## Ni2Sb3As [Pm]
ML-r2SCAN meta-GGA results
predicted band gap: 0.00 eV

## hafnium palladium sulfide (HfPdS3) [C2/m]
ML-r2SCAN meta-GGA results
predicted band gap: 0.79 eV